# ML estimates for real and hypothetical materials (not first-principles results)

Formula, Symmetry, Case, Method, Remark, Result
Si₂Te₃ (silicon telluride), P1, temperature: 300, ML-r2SCAN+rVV10, -, mean lattice thermal conductivity with one isotope of each element at 300 K by the Boltzmann equation in r2SCAN 0.7 W/(m K)
Ti3Si on amorphous ZrO2, -, -, ML-DFT (r2SCAN), a learned potential made the glass; this method failed a lab check, effective work function 3.8 eV
"ZrRh₃(110) (Pm3̄m) on ditantalum nitride (101̄0) (P3̄1m), coincidence cell 4", -, -, ML-r2SCAN+rVV10, this method failed a lab check, work of separation 4.6 J/m²
ordered Ti₀.₅Hf₀.₅, Cmmm, -, ML-DFT (r2SCAN), -, formation energy 0.1 eV/atom
Mg-Rh-In compound Mg₄Rh₂In₃, C2/m, (010) facet, an ML model of the study of adsorption in HSE06 (starting from r2SCAN+rVV10's structures), -, adsorption energy of C by HSE06 3.1 eV
amorphous SiO2/HfO2 with an oxide layer of 75% Ac and 25% P, -, -, ML-DFT (r2SCAN), a learned potential made the glass; this method failed a lab check; the HfO2 is largely crystalline, threshold shift -0.56 V
glassy B₃₅.₈Te₃.₅O₆₀.₇, -, -, ML-r2SCAN+rVV10, a learned potential made the glass, formation energy -2.4 eV/atom
CeSiO4, Im-3m, -, ML-hybrid DFT (HSE06), -, electronic permittivity 4.5